However they are worded, all statements below give machine-learned estimates of the named method's results, not calculations or measurements. Some random noise has been added.

Within ML-estimated r2SCAN, the dopant segregation energy for one N atom in place of a host Ge atom at the plane of contact between amorphous Ti0.8Zr0.2O2 and Ge(001) (remark: an idealized interface; a learned potential made the glass) comes to -1.7 eV.
Property: film-substrate work of separation (including relaxation, with the impurity remaining on the surface where it is more stable); system: the Sb(0001)/monazite-type LaPO4(010) boundary decorated with Cr at 0.38 monolayer coverage (remark: not checked against measurements); ML-estimated r2SCAN value: 0.29 J/m2.
The ML-estimated HSE06 incremental binding energy (separate cluster and interstitial minus the combined complex, all neutral) for the Pt_i defect held at a monovacancy with two Bi substituted in its first shell in Si (Fd-3m) is 2.6 eV.
With the ML-estimated HSE06 functional, the binding energy for a defect pair in bulk 2H-MoS2 with a single Y atom replacing Mo next to the O_S substitutional defect (remark: all defects neutral) works out to 0.85 eV.
As for In at a site normally held by Si at the interface between IrGe (MnP type) and SiGe(110) (remark: an idealized interface), the dopant segregation energy (best interface site relative to the semiconductor interior, negative if the interface is preferred) with ML-estimated r2SCAN comes out at -0.8 eV.
Entry for RuAl(110) deposited over 8.6 atoms/nm² of Mg on rhombohedral MoB2-type MoB2(10-14) (remark: this method has passed no lab check, and failed one on pairs that react): ML-estimated r2SCAN+rVV10 film-substrate work of separation (including relaxation, with the impurity remaining on the surface where it is more stable) = 2.5 J/m2.
Entry for the Li(110)-on-wurtzite-type AlN(11-20) interface carrying F impurities at 1.2e15 cm⁻² (remark: not checked against measurements): ML-estimated r2SCAN separation energy per unit area (after relaxation, impurity kept on the side that minimizes the energy) = 2.05 J/m².
Within ML-estimated HSE06, the binding energy (drop in energy from two distant neutral defects to one neutral pair) for the Bi-on-B substitution next to the C_N substitutional defect in bulk hexagonal BN comes to 3.85 eV.
For the pair dissociation energy (energy needed to split the neutral pair into isolated neutral defects) of the first-neighbour pair formed by the Ta interstitial and a single Bi atom replacing O in LaAlO3 (R-3c), ML-estimated HSE06 yields 4.9 eV.
For the Ti interstitial directly beside the Cu_Si substitutional defect in silicon, the pair dissociation energy (energy needed to split the neutral pair into isolated neutral defects) at the ML-estimated HSE06 level of theory is 1.8 eV.
If you need the relaxed separation work (lower of the values for leaving the impurity on the film or on the substrate) for a film of W(110) on N-ended tungsten carbide-type TaN(10-12) with 4.7 B atoms per square nanometre at the interface (remark: this method has passed no lab check, and failed one on pairs that react), ML-estimated r2SCAN+rVV10 gives 3.9 J/m².
For a system consisting of S occupying one Ge site sitting between the TiSi2 (C54) film and the Ge(001) surface (remark: an idealized interface), the ML-estimated r2SCAN bulk-to-interface transfer energy (dopant energy at the best interface site minus that in the semiconductor) is -2.7 eV.
According to ML-estimated r2SCAN, the best-site segregation energy for an extra H atom between lattice sites at an interface site in the ScNi2Ga (relaxed from COD 1523490)/Si(111) stack (remark: an idealized interface) equals -2.0 eV.
For the nearest-neighbour pair of a single Fe interstitial and Ta at an interstitial site in ZnTe, we find the ML-estimated HSE06 binding energy (energy released when two neutral defects form a neutral pair) to be about 2.09 eV.
Turning to the CuAu(101)/Ti-ended TiB2(0001) (aluminium diboride structure) boundary decorated with O at an areal density of 11.6 nm^-2 (remark: this method has passed no lab check, and failed one on pairs that react), the ML-estimated r2SCAN+rVV10 impurity-modified work of separation amounts to 0.8 J/m².
For Ge occupying one Si site at the interface of Si(001) with an overlayer of amorphous Ga2O3 (remark: an idealized interface; a learned potential made the glass), ML-estimated r2SCAN gives the interfacial segregation energy (energy at the preferred interface site, taking the semiconductor interior as zero) as 0.3 eV.
